Estimated by a model fitted to DFT

According to ML-HSE06, Fe at an interstitial site with one Na atom in an interstitial position as its nearest neighbour in bulk 2H-WSe2 (remark: shallow levels aren't counted) has a ε(+3/+2) above the valence band maximum of 0.15 eV.

At the ML-estimated HSE06 level, the B_Sr-Mo_Sr complex in tetragonal SrTiO3 (space group I4/mcm) (remark: shallow levels aren't counted) shows a E(+1/0) − E_VBM of 3.1 eV.

At the ML-predicted HSE06 level, a F_i interstitial beside substitutional silver on the scandium sublattice in bixbyite Sc2O3 (remark: shallow levels aren't counted) shows an energy of the 0/-1 transition above the valence band top of 1.21 eV.

At the estimated HSE06 level, Ga replacing a S atom beside As replacing a Mo atom in 2H-MoS2 (space group P63/mmc) (remark: shallow levels aren't counted) shows a (0/-1) level measured from the valence band maximum of 0.89 eV.